Estimates, from a fitted model

fwiw the ML-estimated Debye temperature of Rb$_{2}$SbAgSe$_{4}$ is 142 K

fwiw the ML-estimated Debye temperature of Sr2Bi3(PS)2 is 189 K

fwiw the ML-estimated Debye temperature of Al$_{0.03}$Ga$_{2.97}$Pd$_{7}$ is 279 K

fwiw the ML-estimated Debye temperature of Mg2SiB2Rh5 is 322 K

fwiw the ML-estimated Debye temperature of RhPrSi$_{2}$ is 414 K